Machine-learning estimates, not calculations

Calculations on the Sn_C-Ni_i pair in 4H-SiC with ML-predicted HSE06 yield a binding energy at E_F = the valence band's top of 0.11 eV. Calculations on interstitial Pd atoms, q = 0 in polar orthorhombic HfO2 with ML-estimated HSE06 yield a migration enthalpy of 1.21 eV. With surrogate HSE06, we obtain for the Cu_La-Hf_La complex in hexagonal La2O3 [P-3m1] a binding energy (positive if they attract) (Cu_La(+1) + Hf_La(+1) → Cu_La–Hf_La(+2)) of 0.31 eV. With ML-HSE06, we obtain for a nearest-neighbor pair of Zr on the Si site and Nb in place of one Si atom in α-quartz SiO2 a pair binding energy (Nb_Si(0) + Zr_Si(0) → Nb_Si–Zr_Si(0)) of 0.25 eV.